crystal  symmetry  functional  result
InCuNiSc  F-43m, No. 216  ML-r2SCAN, quasi-harmonic to first order  r2SCAN-calculated average linear thermal expansivity at T = 300 K 15.2 ×10⁻⁶ K⁻¹
Ca2CdO3  P-3m1, No. 164  ML-r2SCAN, quasi-harmonic to first order  r2SCAN-calculated average linear thermal expansivity at T = 300 K 12.1 ×10⁻⁶ K⁻¹
Sr2CaSiO5  P4/ncc  ML-r2SCAN, quasi-harmonic to first order  r2SCAN-calculated average linear thermal expansivity at T = 300 K 12.4 ×10⁻⁶ K⁻¹
YAs2  R3m, No. 160  ML-r2SCAN, quasi-harmonic to first order  r2SCAN-calculated average linear thermal expansivity at T = 300 K 10.7 ×10⁻⁶ K⁻¹
Zn2BeS2O  I-42d, No. 122  ML-r2SCAN+rVV10  average linear thermal expansivity at T = 300 K 6.4 ×10⁻⁶ K⁻¹
W2MoAl18O36  C2/m, No. 12  ML-r2SCAN+rVV10  average linear thermal expansivity at T = 300 K 4.2 ×10⁻⁶ K⁻¹
Pd3W8Ti4  I4/mmm, No. 139  ML-r2SCAN, quasi-harmonic to first order  r2SCAN-calculated average linear thermal expansivity at T = 300 K 6.5 ×10⁻⁶ K⁻¹
Mn3Ti9Ge3Sb  C2/m, No. 12  ML-r2SCAN, quasi-harmonic to first order  r2SCAN-calculated average linear thermal expansivity at T = 300 K 10.8 ×10⁻⁶ K⁻¹
Ge2Ni3  Cmce, No. 64  ML-r2SCAN, quasi-harmonic to first order  r2SCAN-calculated average linear thermal expansivity at T = 300 K 13.0 ×10⁻⁶ K⁻¹
In2Sr2O5  Ima2, No. 46  ML-r2SCAN  average linear thermal expansivity at T = 300 K 9.7 ×10⁻⁶ K⁻¹
Pd4Np4Sr4Se3S9  Immm, No. 71  ML-r2SCAN  average linear thermal expansivity at T = 300 K 12.2 ×10⁻⁶ K⁻¹
Sc3InB  Pm-3m  ML-r2SCAN, quasi-harmonic to first order  r2SCAN-calculated average linear thermal expansivity at T = 300 K 8.9 ×10⁻⁶ K⁻¹
NiFe3Te4  Pm, No. 6  ML-r2SCAN, quasi-harmonic to first order  r2SCAN-calculated average linear thermal expansivity at T = 300 K 15.5 ×10⁻⁶ K⁻¹
CsGaTeSe  C2/c  ML-r2SCAN  average linear thermal expansivity at T = 300 K 26.5 ×10⁻⁶ K⁻¹
InBaAsS  R3m, No. 160  ML-r2SCAN+rVV10, quasi-harmonic to first order  r2SCAN-calculated average linear thermal expansivity at T = 300 K 9.5 ×10⁻⁶ K⁻¹
ZrScLaBaO6  Pc, No. 7  ML-r2SCAN, quasi-harmonic to first order  r2SCAN-calculated average linear thermal expansivity at T = 300 K 8.4 ×10⁻⁶ K⁻¹